Estimated by a model fitted to DFT

Q: What does estimated r2SCAN+rVV10 give for a Pt (111)/CoB (001) junction?
A: The interfacial work of separation is 4.47 J m⁻².

Q: What does estimated r2SCAN+rVV10 give for a ferroelectric orthorhombic HfO2 (100)/BaSnF6 (10-10) junction?
A: The interfacial work of separation is 1.34 J m⁻².